These calculated values have been blurred a little, so none is exact

Task: estimate the approximate HSE06 result for the Cu_Ga-S_As pair in ZB GaAs.
Answer: 0/-1 ionization level above the VBM 0.27 eV